# Machine-learning estimates for real and hypothetical materials

HfNbGeC (P-3m1) | ML-r2SCAN meta-GGA | bulk modulus B: 183 GPa